ML estimates for possibly hypothetical materials (not calculations)

With ML-r2SCAN+rVV10, we obtain for the (010) surface of RbGd2AgS4 in Cmcm an E_vac − E_VBM of 3.0 eV.